The numbers that follow are not calculations or measurements: all are machine-learned estimates of what the specified method would give. Some random noise has been added.

Q: What is the estimated HSE06 defect binding energy (pair and separate parts all uncharged, positive means bound) for an empty Te lattice site in monolayer MoTe2 after capturing one Ru atom adsorbed on the sheet? A: 1.63 eV.
This section concerns the Te4V cluster in silicon with Ti at an interstitial site attached, whose neutral-interstitial binding energy in estimated HSE06 is -0.1 eV.
The estimated HSE06 data give the pair dissociation energy (energy needed to split the neutral pair into isolated neutral defects) for a pair of adjacent defects in polar orthorhombic HfO2 comprising As on the O sublattice and Ag on the Hf sublattice as about 3.4 eV.
Result for the Sb-on-O substitution and an interstitial C atom in adjacent positions in the litharge-type SnO lattice, estimated HSE06 level, neutral complex binding energy: 0.3 eV.
Using estimated HSE06, we find that the complex binding energy (sum of the two neutral formation energies minus that of the neutral pair) for the 1NN complex of Ag at a site normally held by Ga with an extra Cu atom between lattice sites in GaN (P63mc) is 3.7 eV.
According to estimated r2SCAN, the dopant segregation energy for the Al/Ge(111) heterointerface hosting C at an interstitial site (remark: an idealized interface) equals about -3.23 eV.
In the estimated r2SCAN description of Al on a host lattice site at the junction of NiSi (MnP type) and SiGe(110) (remark: an idealized interface), the segregation energy is -1.0 eV.
If you need the interfacial work of separation for TiN(001) on CoSi(001) (FeSi structure) with 6.5 atoms of O per square nanometre trapped beneath the film (remark: not checked against measurements), estimated r2SCAN gives 1.07 J/m².
Based on estimated HSE06, the neutral-pair binding energy (positive when the pair is more stable than its separate neutral parts) for the 1NN complex of a vacancy left by a missing Ge atom with one Mg atom in place of a host Ge atom in SiGe, ordered as zinc blende (the real alloy is random) is estimated at about 2.2 eV.
Property: pair dissociation energy (energy needed to split the neutral pair into isolated neutral defects); system: monolayer MoS2 containing an extra B atom on the monolayer and a single Bi atom replacing S as nearest neighbours; estimated HSE06 value: 1.8 eV.
[estimated r2SCAN] The dopant segregation energy (best interface site relative to the semiconductor interior, negative if the interface is preferred) for Ga on a host lattice site placed at the Cd-on-Si(001) interface (remark: an idealized interface) is -0.5 eV.
Applied to the Te-on-O substitution directly beside substitutional Ru on the Cu site in Cu2O (Pn-3m) (remark: all defects neutral), estimated HSE06 gives the defect-pair binding energy as 0.0 eV.
We report the estimated r2SCAN work of separation (relaxed separated slabs minus the joined interface, per unit area, with the impurity on its preferred side) for an interface holding O at a coverage of 0.86 ML between La(111) and HfC(001) (rock salt structure) (remark: not checked against measurements) as 1.3 J/m².
For a complex of substitutional Nb on the Ge site and a single Mn interstitial at nearest-neighbour separation in germanium, estimated HSE06 gives the neutral-state binding energy as 1.9 eV.
Estimated r2SCAN puts the relaxed adhesion energy (work per area to split the interface, minimized over which surface keeps the impurity) for Ta(110) on rhombohedral oxyfluoride-type YOF(0001) with a sheet density of 9.7e14 Cr atoms per cm² trapped beneath the film (remark: not checked against measurements) at 0.86 J/m2.
The short answer is that the estimated HSE06 pair binding strength (energy by which the neutral pair lies below its separate neutral constituents) for F at a site normally held by Te in the first coordination shell of Si substituting for Zn in ZnTe is 1.5 eV.
According to estimated r2SCAN+rVV10, the relaxed separation work (lower of the values for leaving the impurity on the film or on the substrate) for Ir(111) on Ti-ended Mn5Si3-type Ti5Si3(10-11) with 9.0 P atoms per square nanometre where the two meet (remark: this method has passed no lab check, and failed one on pairs that react) equals about 3.3 J/m2.
The estimated r2SCAN prediction for the bulk-to-interface segregation energy of substitutional Be sitting between the HfSi2 film and the Ge(001) surface (remark: an idealized interface) is about -1.3 eV.
